compound & symmetry & system & theory & formation energy of a close antisite pair [eV] \\
\hline
Al3AsHf5 & #193 & single Al ↔ Hf site swap, charge: 0 & ML-DFT-r2SCAN & 1.9 \\
P2Se3 (diphosphorus triselenide) & #12 & single P ↔ Se site swap, charge: 0 & ML-r2SCAN+rVV10 & 1.4 \\
B2FeTi2 & #65 & single Ti ↔ B site swap, charge: 0 & ML-DFT-r2SCAN & 5.3 \\
HfO3Pd & #15 & single Pd ↔ Hf site swap, charge: 0 & ML-r2SCAN+U & 1.8 \\
TlFeMo2O8 & P-3 & Fe and Tl on each other's sites, charge: 0 & ML-r2SCAN+U & 2.9 \\
Ge3MnPt2Rh2Y2 & #191 & single Pt ↔ Ge site swap, charge: 0 & ML-DFT-r2SCAN & 1.1 \\
IrO3Sr & #62 & single Sr ↔ Ir site swap, charge: 0 & ML-DFT-r2SCAN & 3.5 \\
Cu24ReSe35Te5W7 & #143 & single W ↔ Cu site swap, charge: 0 & ML-r2SCAN+rVV10 & 3.3 \\
Ga2MgN4Sn & #121 & single Ga ↔ Mg site swap, charge: 0 & ML-DFT-r2SCAN & 0.3 \\
Rh3Ga2Sn & P4/mmm & Sn and Rh on each other's sites, charge: 0 & ML-DFT-r2SCAN & 2.2 \\
InNi5 & #216 & single In ↔ Ni site swap, charge: 0 & ML-DFT-r2SCAN & 0.9 \\
As2CaO8Zr & #119 & single Ca ↔ As site swap, charge: 0 & ML-DFT-r2SCAN & 6.0 \\
O9Rh2Te3 & #176 & single Rh ↔ Te site swap, charge: 0 & ML-DFT-r2SCAN & 3.4 \\
HfN4NbZr2 & #74 & single Nb ↔ Zr site swap, charge: 0 & ML-DFT-r2SCAN & -0.1 \\
Ba3In4La & #123 & single La ↔ Ba site swap, charge: 0 & ML-DFT-r2SCAN & -0.1 \\
Ga2Sb5Au3O20 & P63/mmc & Sb and Au on each other's sites, charge: 0 & ML-DFT-r2SCAN & 1.4 \\
IrMg & #221 & single Ir ↔ Mg site swap, charge: 0 & ML-DFT-r2SCAN & 2.1 \\
Hf2MgSc8 & #12 & single Sc ↔ Hf site swap, charge: 0 & ML-DFT-r2SCAN & 0.1 \\
LiV6Cu7 & C2/m & Cu and V on each other's sites, charge: 0 & ML-DFT-r2SCAN & 0.1 \\
C4GaRu6 & #99 & single Ga ↔ Ru site swap, charge: 0 & ML-DFT-r2SCAN & 2.7 \\
In4La3Mg4 & #71 & single In ↔ Mg site swap, charge: 0 & ML-DFT-r2SCAN & 0.6 \\
TmCu2Si & Pnma & Cu and Si on each other's sites, charge: 0 & ML-DFT-r2SCAN & 1.2 \\
AuPSi & #160 & single Si ↔ P site swap, charge: 0 & ML-DFT-r2SCAN & 0.7 \\
Pt3Sb & C2/m & Pt and Sb on each other's sites, charge: 0 & ML-DFT-r2SCAN & 1.8 \\
CdTiO3 (cadmium titanate) & #148 & single Ti ↔ Cd site swap, charge: 0 & ML-DFT-r2SCAN & 1.4 \\
AsFeO4 & #13 & single Fe ↔ As site swap, charge: 0 & ML-DFT-r2SCAN & 1.4 \\
CaIn3MgPd & #51 & single In ↔ Mg site swap, charge: 0 & ML-DFT-r2SCAN & 0.4 \\
NbMnFeSn & F-43m & Sn and Fe on each other's sites, charge: 0 & ML-DFT-r2SCAN & 0.8 \\
Sr3Rh2Zn9 & Immm & Rh and Zn on each other's sites, charge: 0 & ML-DFT-r2SCAN & 0.2 \\
AuSiNS & Pbca & Au and S on each other's sites, charge: 0 & ML-DFT-r2SCAN & 2.8 \\
YTaO4 & P2/c & Y and Ta on each other's sites, charge: 0 & ML-DFT-r2SCAN & 2.6 \\
GaPd4S8 & #216 & single Ga ↔ Pd site swap, charge: 0 & ML-DFT-r2SCAN & 0.7 \\